Surrogate-model predictions

crystal	space group	system	functional	remark	result
wurtzite AlN	P63mc	substitutional O on the N site adjacent to O on the N sublattice	estimated HSE06	shallow levels aren't counted	transition level above valence band (0/-2) 5.57 eV
Hf0.5Zr0.5O2 in hafnia's polar orthorhombic form, with Hf and Zr in alternate (001) planes	-	Cu_Hf-Lu_Zr complex	ML-estimated HSE06	-	binding energy associated with Cu_Hf(-3) + Lu_Zr(-1) → Cu_Hf–Lu_Zr(-4) -0.26 eV
diamond cubic Si	-	Cr_i-Cr_i complex	ML-predicted HSE06	-	fixed-charge binding energy (q = +1) 0.83 eV
monoclinic HfO2	-	F interstitial beside Nb substituting for Hf	surrogate HSE06	-	defect-pair binding energy for Nb_Hf(+1) + F_i(-1) → Nb_Hf–F_i(0) 0.35 eV